Estimates, from a fitted model

# ML-estimated lattice parameter a [Å]; ML-estimated thermal conductivity [W/(m K)]
R-3c Ba3ErRhO6: 10.22 1.34
P-6 Ca2Mg3Ag9As7: 9.82 1.42
I41/amd HfIn: 3.522 24.8
I-42m Cd2GeS4: 6.063 2.09
P63/mmc GdSeF: 4.127 3.03
Fm-3m Mg0.9Sc0.1CdAg2: 7.88 87
R-3 LaSbO3: 6.90 2.36
P4/nmm SmOI: 4.047 2.78
Fd-3m KSbSeS6: 10.14 0.92
Im-3 La12InPt6: 11.08 1.25
I4mm DyIrSi3: 4.132 20.6
P-3 Nb6FeSn2C6: 3.315 15.9
P63/mmc TeMo: 3.915 9.3
Fd-3m Mn0.45Zn0.5795Cd0.0305Fe1.94O4: 8.87 5.8
P-421m Ba2CdGe2O7: 8.75 2.08
P63/m Ce0.96Nd0.04Br3: 8.62 0.78
R-3 KZrF6: 7.57 2.00
P-3m1 Ge2SbGaTe5: 4.758 0.68
ruthenium tetraboride (RuB4) (P63/mmc): 3.338 40.4
F-43m Cu0.63Co0.37MnSb: 5.973 16.6
Fm-3m Sr0.72La1.28TaCrO6: 6.59 2.16
P63/mmc IrNb2: 5.122 12.0
P4bm Fe3P2H8O8: 7.28 2.13
P-62m Ho6RuBi2: 8.46 1.99